# Surrogate-model predictions for known or invented materials

We ran an ML model of the study of adsorption in HSE06+D4 (starting from r²SCAN's structures) on Pd18Cu5Be3Ta12Zr4(110) (P4/mmm) and found that its HSE06+D4 adsorption energy of oxygen is -2.73 eV.
We ran ML-r2SCAN on Pt6Ba2BSb(01-15) (R-3m) and found that its energy of adsorption of NH3 (r²SCAN meta-GGA) is -0.96 eV.
We ran an ML model of the study of adsorption in HSE06+D4 (starting from r²SCAN's structures) on the (100) surface of iron scandium tungsten oxide FeScW2O8 (P-1) and found that its HSE06-D4 adsorption energy of H2O is -1.05 eV.
We ran ML-RPBE on the (100) surface of Ba4Ca7Mg7Ir8 intermetallic (Cm) and found that its RPBE adsorption energy of CO is -1.65 eV.
When the (110) surface of strontium ruthenium rhodium antimonide SrRuRhSb2 (I-4m2) is calculated with an ML model of the study of adsorption in HSE06 (starting from r²SCAN's structures), the H adsorption energy (HSE06) is -0.56 eV.
When the (102) surface of nickel rhodium sulfide NiRhS4 (P21/c) is calculated with ML-RPBE, the RPBE adsorption energy of S is 0.35 eV.
We ran an ML model of the study of adsorption in HSE06 (starting from r²SCAN+rVV10's structures) on the (001) surface of AgGaIn2Se6 (Pbca) and found that its E_ads of CO (HSE06) is -0.09 eV.
When the (0001) surface of ScPd5 intermetallic (P-62m) is calculated with an ML model of the study of adsorption in HSE06+D4 (starting from r²SCAN's structures), the HSE06+D4 adsorption energy of hydrogen is -0.93 eV.
When the (100) surface of PaSb (Pm-3m) is calculated with ML-r2SCAN, the ΔE_H* (r2SCAN) is -0.58 eV.
We ran ML-RPBE on the (116) surface of CeRh2Y2 intermetallic (I4/mmm) and found that its RPBE adsorption energy of N is -1.79 eV.
When the (122) surface of Ca4CoSn8 (Pmm2) is calculated with ML-RPBE, the RPBE adsorption energy of H is -0.09 eV.
We ran ML-r2SCAN on CrSiTe(001) (I4/mmm) and found that its ΔE_F* (r2SCAN) is 0.63 eV.
We ran an ML model of the study of adsorption in HSE06+D4 (starting from r²SCAN's structures) on the (100) surface of hafnium scandium nitride Hf4ScN3 (Pm-3m) and found that its HSE06+D4 adsorption energy of chlorine is -3.04 eV.
When the (0001) surface of Ni2Pt3 intermetallic (R-3m) is calculated with ML-r2SCAN, the ΔE_F* (r2SCAN) is 1.05 eV.
When the (001) surface of Ni5Mn7 (C2/m) is calculated with ML-RPBE, the RPBE adsorption energy of N is -0.77 eV.
We ran ML-r2SCAN on AlCuPo2(100) (I-42d) and found that its ΔE_S* (r2SCAN) is -0.70 eV.
When the (111) surface of gadolinium antimonide GdSb3 (Pm-3m) is calculated with ML-RPBE, the RPBE adsorption energy of CO is -0.47 eV.
We ran an ML model of the study of adsorption in HSE06+D4 (starting from r²SCAN's structures) on the (104) surface of TiNi3Ga4 intermetallic (P4/mmm) and found that its HSE06+D4 adsorption energy of hydrogen is -0.70 eV.
We ran ML-RPBE on Sr3P2O8(10-17) (R-3m) and found that its RPBE adsorption energy of H is 1.46 eV.
When CdSiAs2(110) (I-42d) is calculated with ML-r2SCAN, the ΔE_O* (r2SCAN) is -0.07 eV.
We ran ML-RPBE on skutterudite Pt4LaGe12(100) and found that its RPBE adsorption energy of COOH is -0.58 eV.
We ran ML-r2SCAN on the (010) surface of CoGa5Zr6 (Cmmm) and found that its energy of adsorption of NH3 (r²SCAN meta-GGA) is -1.03 eV.
When the (11-20) surface of cesium barium niobium germanide Cs4Ba4Nb9Ge18 (P6/mmm) is calculated with an ML model of the study of adsorption in HSE06 (starting from r²SCAN's structures), the O adsorption energy (HSE06) is -1.33 eV.
When C6H4CuN6O2(001) (P21/m) is calculated with an ML model of the study of adsorption in HSE06 (starting from r²SCAN's structures), the S adsorption energy (HSE06) is 1.01 eV.
We ran ML-RPBE on the (110) surface of LiSr4B3P6 (Im-3m) and found that its RPBE adsorption energy of CO is -0.46 eV.
When the (010) surface of thulium sodium tungsten oxide TmNaW2O8 (P2/c) is calculated with an ML model of the study of adsorption in HSE06 (starting from r²SCAN+rVV10's structures), the S adsorption energy (HSE06) is 1.61 eV.
When the (111) surface of NbCr2 intermetallic (Fd-3m) is calculated with ML-RPBE, the RPBE adsorption energy of OH is -1.96 eV.
When the (0001) surface of Mg3Te3Si2 (R3m) is calculated with an ML model of the study of adsorption in HSE06+D4 (starting from r²SCAN's structures), the HSE06+D4 adsorption energy of hydrogen is 0.02 eV.
We ran ML-BEEF-vdW, on RPBE's structures on the (10-1) surface of PtGaTe4 (C2/m) and found that its E_ads of CO (BEEF-vdW) is -0.28 eV.
We ran an ML model of the study of adsorption in HSE06 (starting from r²SCAN's structures) on the (20-21) surface of calcium indium oxide Ca3InO (P63/mmc) and found that its H adsorption energy (HSE06) is -0.81 eV.
We ran an ML model of the study of adsorption in HSE06 (starting from r²SCAN's structures) on the (10-17) surface of Ti9Mo3Al4 intermetallic (R-3m) and found that its E_ads of H2O (HSE06) is -1.06 eV.
We ran ML-RPBE on the (10-10) surface of Sc3Pd4 intermetallic (R-3) and found that its RPBE adsorption energy of CH3 is 0.50 eV.